Throughout this document, values are a machine-learned model's estimates of what the named functional would produce, not calculations or measurements. Some random noise has been added.

The ML-predicted r²SCAN data give the segregation energy (dopant energy at the best interface site minus that inside the semiconductor) for a single Cu interstitial sitting between the Tm film and the SiGe(001) surface (remark: an idealized interface) as about -1.9 eV.
Note that the ML-predicted r²SCAN segregation energy (best interface site versus semiconductor bulk, negative values favour pile-up) for a single Sb atom replacing Si at the interface between YSi and SiGe(110) (remark: an idealized interface) is -0.7 eV.
Estimated interfacial segregation energy for an interstitial Fe atom located at the Ge(111)/Mo3Si (A15) boundary (remark: an idealized interface) (ML-predicted r²SCAN): about -3.6 eV.
The segregation energy per dopant atom that ML-predicted r²SCAN assigns to substitutional Se on the Si site at the buried interface of Ti-covered Si(001) (remark: an idealized interface) is -2.65 eV.
Here the interface segregation energy for one Al atom in an interstitial position at the Bi/Si(111) interface (remark: an idealized interface) is given by ML-predicted r²SCAN as -2.3 eV.
